interface between Bi (0001) and ζ-Fe2N-structured W₂C (101) by ML-r2SCAN+rVV10 (remark: this method failed a lab check) -> work of separation 1.7 J/m²
interface between CuPd (110) and TiAl-terminated antiperovskite-structured Ti₃AlC (001) by ML-r2SCAN+rVV10 (remark: this method failed a lab check) -> work of separation 3.8 J/m²
CuZn(110) on SnO2(101) (rutile structure) by ML-r2SCAN+rVV10 (remark: this method failed a lab check) -> work of separation 1.7 J/m²
interface between W (110) and rhombohedral MoB2-structured MoB₂ (101̄4) by ML-r2SCAN+rVV10 (remark: this method failed a lab check) -> work of separation 4.8 J/m²